Estimates for ideal, clean interfaces

With ML-predicted r²SCAN+rVV10, we obtain for I4/mmm TaNi2(001) on R-3m Ti5Al2C3(0001) a W_sep of 4.83 J/m².

With ML-predicted r²SCAN+rVV10, we obtain for a TiC (100)/Tc (0001) junction a W_sep of 3.86 J/m².

With ML-predicted r²SCAN+rVV10, we obtain for a NbB2 (11-20)/cubic NbN (100) junction a W_sep of 2.63 J/m².

With ML-predicted r²SCAN+rVV10, we obtain for a Pt (111)/ScSi (001) junction a W_sep of 4.52 J/m².

With ML-predicted r²SCAN+rVV10, we obtain for AgMg (110) on an anti-anatase-structured Mo2N (101) substrate (remark: this method has passed no lab check, and failed one on pairs that react) a W_sep of 2.72 J/m².

Calculations on La (001) on a rock salt-structured VN (001) substrate with ML-predicted r²SCAN+rVV10 (remark: this method has passed no lab check, and failed one on pairs that react) yield a W_sep of 2.03 J/m².

With ML-predicted r²SCAN+rVV10, we obtain for a Cu2SnTe3 (010)/Y3TaO7 (100) junction (remark: this method failed a lab check: work of separation) a W_sep of 0.76 J/m².

With ML-predicted r²SCAN+rVV10, we obtain for Cd (0001) on a TiO2 (001) (brookite type) substrate (remark: this method failed a lab check: a work of adhesion's change between two substrates) a W_sep of 0.51 J/m².

Calculations on an Al5C3N (0001)/ilmenite-type CaSnO3 (0001) junction with ML-predicted r²SCAN+rVV10 yield a W_sep of 1.1 J/m².

With ML-predicted r²SCAN+rVV10, we obtain for Ti (0001) on a SiO2 (001) (α-cristobalite type) substrate (remark: this method failed a lab check: a work of adhesion's change between two substrates) a W_sep of 3.41 J/m².

Calculations on a TaS3 (10-1)/NbTe2 (20-1) junction with ML-predicted r²SCAN+rVV10 yield a W_sep of 0.28 J/m².

Calculations on a rhombohedral GeTe (11-20)/MgCN2 (11-20) junction with ML-predicted r²SCAN+rVV10 yield a W_sep of 0.63 J/m².